Learned estimates of DFT results:

We ran ML-r²SCAN on tetragonal Al4 Co1 V1 [No. 129] and found that its compression modulus is 132 GPa.